ML-r2SCAN meta-GGA gives Cd3Pt4Ga [P4/mmm] an imaginary dielectric function ε_2 (interband only) at 3 eV of 10.6.

ML-r2SCAN meta-GGA predicts that Ba₁₀In₄Ga₅CoIr₂ [I4/mmm] has an imaginary dielectric function ε_2 (interband only) at 3 eV of 10.4.